Estimated by a model fitted to DFT

crystal; theory; remark; work of separation [J m⁻²]
CuI(110) [F-43m] grown on CuScS2(11-20) [P3m1]; estimated r2SCAN+rVV10; -; 0.49
SrS2(112) [I4/mcm] grown on FeSe2(101) [Pnnm]; estimated r2SCAN+rVV10; -; 0.68
Pm-3m Ni3Si(100) on P63/mmc Sr(10-11); estimated r2SCAN+rVV10; -; 2.4
Pt(100) [Fm-3m] grown on BeTe(110) [F-43m]; estimated r2SCAN+rVV10; this method failed a lab check: work of separation; 2.78
R-3m LiPb(01-12) on P21/m TaS3(10-1); estimated r2SCAN+rVV10; -; 0.72
Ru5Si3(100) [Pbam] grown on ScAl3(100) [Pm-3m]; estimated r2SCAN+rVV10; -; 4.29
YSi2(001) [I41/amd] grown on Sb2AsS2(20-1) [C2/m]; estimated r2SCAN+rVV10; this method failed a lab check: work of separation; 0.59
Pnma FeB(001) on P42/mnm Ti2N(110); estimated r2SCAN+rVV10; -; 4.24
LaNi2(100) [Fd-3m] grown on LiOH(001) [P4/nmm]; estimated r2SCAN+rVV10; this method failed a lab check: work of separation; 0.83
Pd7Se4(110) [P21212] grown on WB2(0001) [P63/mmc]; estimated r2SCAN+rVV10; -; 4.04
V5Si3(100) [I4/mcm] grown on ZrRu(100) [Pm-3m]; estimated r2SCAN+rVV10; -; 5.91
Fm-3m NbN(100) on Pm-3m CsHgF3(110); estimated r2SCAN+rVV10; this method failed a lab check: work of separation; 2.3
I4/mcm CuAl2(110) on P4/mmm PdHg(110); estimated r2SCAN+rVV10; -; 2.49
Co(100) [Fm-3m] grown on InSiTe3(0001) [P-31m]; estimated r2SCAN+rVV10; this method failed a lab check: work of separation; 1.43
Ti2GaN(0001) [P63/mmc] grown on InGaP2(112) [P-4m2] [zincblende (110)]; estimated r2SCAN+rVV10; this method failed a lab check: work of separation; 3.2
P21/m V2O5(001) on P63mc InN(0001)A; estimated r2SCAN+rVV10; -; 1.42